Neural-network predictions for materials that may not exist (not first-principles results):

Crystal, Symmetry, Method, Remark, Result
LaMgPdGe, F-43m, ML-r²SCAN, "probably metallic, and in good metals electrons carry most of the heat", theoretical minimum κL 0.521 W/m·K
Sc2RhCrO6, R3, ML-r²SCAN+U and HSE06, -, maximum energy harvesting figure of merit 3.96 GPa
Ca24Hf3Nb3Sb2O40, P-1, ML-r²SCAN, -, cohesive energy (E_coh) 6.01 eV per atom
Rh3MnAl2, P4mm, ML-r²SCAN, -, Im ε_inter at ħω = 1 eV 30.4
Ni2Au, P-1, ML-r²SCAN, -, reflectivity (650 nm) 67.0 %
SmV2O6(AsO3), Pbcm, ML-r²SCAN, 4f levels left out, estimated lowest direct bandgap 2.80 eV
NbCoRePt, P42/mcm, ML-r²SCAN, -, formation energy E_f calculated with spin–orbit coupling (SOC) -0.27 eV per atom
SrMo(PO4)2, P3121, ML-r²SCAN+U, -, K 70 GPa